Estimates from a network trained on simulations (not calculations)

formula & symmetry & method & ΔEf [eV/atom] \\
\hline
tetragonal Ba1 Li2 Nb2 Pb1 Sn1 & P4/nmm & ML-r²SCAN & -0.3 \\
monoclinic H1 Hf1 Mn1 Si1 & C2/c & ML-r²SCAN & -0.5 \\